None of the values below was calculated or measured; each is a machine-learned estimate of what the named method would yield. Some random noise has been added.

Method: estimated r2SCAN; property: work of separation (relaxed separated slabs minus the joined interface, per unit area, with the impurity on its preferred side); structure: the Rh(111)/Ti-ended 312 MAX-type Ti3SiC2(0001) interface with N at a dose of 8.8e14 cm^-2 (remark: not checked against measurements); value: 2.4 J/m2.
Evaluating the work of separation for Ru-ended RuSi(111) (caesium chloride structure) covered first with H at 11.1 atoms per nm² and then with Au(001) (remark: not checked against measurements) with estimated r2SCAN gives 1.24 J/m2.
Going by estimated r2SCAN, the relaxed work of separation (impurity left on the energetically preferred surface) for Ru(0001) on Sr-ended SrSnO3(010) (orthorhombic perovskite structure) with 6.1 atoms of S per square nanometre trapped beneath the film (remark: not checked against measurements) should be 0.45 J/m².
The relaxed separation work (lower of the values for leaving the impurity on the film or on the substrate) for an overlayer of Pt(001) on SrF2(111) (fluorite structure) with an amount of H equivalent to 1/3 ML at the buried interface (remark: this method failed a lab check: a work of adhesion's change between two substrates), according to estimated r2SCAN+rVV10, is 0.5 J/m².
The predicted film-substrate work of separation (including relaxation, with the impurity remaining on the surface where it is more stable) for TiN(001)/N-ended Ta2N(-12-11) (ε-Fe2N structure) with C at 7.8 atoms per nm² between film and substrate (remark: not checked against measurements), using estimated r2SCAN, is 0.9 J/m².
Estimated r2SCAN predicts the relaxed work of adhesion for an overlayer of Ag(001) on Al2O3(0001) (corundum structure) with B at 1/3 monolayer coverage at the buried interface (remark: not checked against measurements) to be 1.1 J/m².
With estimated r2SCAN, the film-substrate work of separation (including relaxation, with the impurity remaining on the surface where it is more stable) for Cu(111) in contact with FeSi-type RhSi(001) across an interface containing 10.3 atoms/nm² of Ti (remark: not checked against measurements) is about 3.1 J/m².
This section concerns Mg(0001) on V-ended V3Si(001) (A15 structure) with Cl impurities at 8.3e14 cm⁻² where the two meet (remark: not checked against measurements), whose work of separation in estimated r2SCAN is 0.5 J/m².
We report the estimated r2SCAN+rVV10 relaxed separation work for a layer of Ag(111) on a substrate of ReB2(11-20) (rhenium diboride structure) with an amount of S equivalent to 1/3 ML sandwiched between them (remark: this method has passed no lab check, and failed one on pairs that react) as about 1.0 J/m².
The estimated r2SCAN+rVV10 functional places the relaxed separation energy per unit area for W(110) bonded to N-ended TaN(11-21) (ε-TaN structure) with an amount of F equivalent to 0.60 ML in between (remark: this method has passed no lab check, and failed one on pairs that react) at about 1.10 J/m2.
System: an interface holding 8.4 atoms/nm² of F between Sb(0001) and AlN(11-20) (wurtzite structure) (remark: not checked against measurements); functional: estimated r2SCAN; relaxed separation work: 0.2 J/m2.
The relaxed film-substrate work of separation for the Cu(111)/tetragonal zirconia-type ZrO2(101) interface after the addition of an amount of Cl equivalent to 0.33 ML (remark: not checked against measurements), according to estimated r2SCAN, is 0.13 J/m2.
For the Na(110)/LaAlO3(11-20) (rhombohedral perovskite structure) boundary decorated with 6.2 atoms of Ti per square nanometre (remark: not checked against measurements), estimated r2SCAN gives the separation energy per unit area (after relaxation, impurity kept on the side that minimizes the energy) as 0.67 J/m2.
The value we adopt for the estimated r2SCAN+rVV10 relaxed separation work of the Ag(111)/α-cristobalite-type SiO2(001) junction incorporating 2.8e14 atoms/cm² of Cl (remark: this method failed a lab check: a work of adhesion's change between two substrates) is about 1.73 J/m².
Within estimated r2SCAN, the impurity-modified work of separation for the Al(001)/Mo2C(110) (ζ-Fe2N structure) boundary decorated with O at 1/2 monolayer coverage (remark: not checked against measurements) comes to 2.3 J/m2.
Our estimated r2SCAN+rVV10 estimate of the interfacial work of separation (both surfaces relaxed, impurity retained by the one that binds it more strongly) for Na(110) deposited over S at an areal density of 2.8 nm^-2 on B-ended TiB2(0001) (aluminium diboride structure) (remark: this method has passed no lab check, and failed one on pairs that react) is about 1.66 J/m².
The estimated r2SCAN+rVV10 separation energy per unit area (after relaxation, impurity kept on the side that minimizes the energy) for Ag(001) deposited over C at a coverage of 0.93 ML on ZrO2(101) (tetragonal zirconia structure) (remark: this method failed a lab check: a work of adhesion's change between two substrates) is 0.7 J/m2.
